Approximate values from a learned model (not first-principles results)

[ML-HSE06 + spin-orbit coupling] junction between In₀.₅₆₂₅Al₀.₄₃₇₅As₀.₇₅Sb₀.₂₅ and Al₀.₆₂₅Ga₀.₃₇₅As₀.₇₅Sb₀.₂₅ on InP(001) (remark: this method failed a lab check): VBO (In₀.₅₆₂₅Al₀.₄₃₇₅As₀.₇₅Sb₀.₂₅ − Al₀.₆₂₅Ga₀.₃₇₅As₀.₇₅Sb₀.₂₅) = 0.1 eV
[ML-HSE06 + spin-orbit coupling] junction between InAs and Hg₀.₀₆₂₅Zn₀.₈₁₂₅Mg₀.₁₂₅Te on In₀.₂₅Al₀.₇₅Sb(001) (remark: this method failed a lab check): VBO (InAs − Hg₀.₀₆₂₅Zn₀.₈₁₂₅Mg₀.₁₂₅Te) = 0.2 eV
[ML-HSE06 + spin-orbit coupling] junction between InₓGa₁₋ₓP (x = 0.25) and Al₀.₂₅Ga₀.₇₅As₀.₇₅Sb₀.₂₅ on In₀.₁₂₅Al₀.₈₇₅As(001) (remark: this method failed a lab check): VBO (In₀.₂₅Ga₀.₇₅P − Al₀.₂₅Ga₀.₇₅As₀.₇₅Sb₀.₂₅) = -0.5 eV
[ML-HSE06 + spin-orbit coupling] junction between In₀.₃₁₂₅Al₀.₆₈₇₅As₀.₁₂₅P₀.₈₇₅ and Si₁₋ₓSnₓ (x = 0.03125) on Si₀.₆₂₅Ge₀.₃₇₅(001) (remark: this method failed a lab check): VBO (In₀.₃₁₂₅Al₀.₆₈₇₅As₀.₁₂₅P₀.₈₇₅ − Si₀.₉₆₈₇₅Sn₀.₀₃₁₂₅) = -0.4 eV
[ML-HSE06 + spin-orbit coupling] junction between ZnS₁₋ₓSeₓ (x = 0.0625) and ZnS₁₋ₓSeₓ (x = 0.5) on ZnS(001) (remark: this method failed a lab check): VBO (ZnS₀.₉₃₇₅Se₀.₀₆₂₅ − ZnS₀.₅Se₀.₅) = -0.4 eV
[ML-HSE06 + spin-orbit coupling] junction between GaAs and Al₀.₉₃₇₅Ga₀.₀₆₂₅As₀.₅P₀.₅ on ZnS₀.₁₈₇₅Se₀.₈₁₂₅(110) (remark: this method failed a lab check): VBO (GaAs − Al₀.₉₃₇₅Ga₀.₀₆₂₅As₀.₅P₀.₅) = 0.8 eV
[ML-HSE06 + spin-orbit coupling] junction between AlSb and In₀.₁₂₅Al₀.₈₇₅As₀.₃₁₂₅Sb₀.₆₈₇₅ on GaSb(001) (remark: this method failed a lab check): VBO (AlSb − In₀.₁₂₅Al₀.₈₇₅As₀.₃₁₂₅Sb₀.₆₈₇₅) = 0.1 eV
[ML-HSE06 + spin-orbit coupling] junction between CdSe and In₀.₁₂₅Al₀.₅Ga₀.₃₇₅Sb on GaSb(110) (remark: this method failed a lab check): VBO (CdSe − In₀.₁₂₅Al₀.₅Ga₀.₃₇₅Sb) = -1.4 eV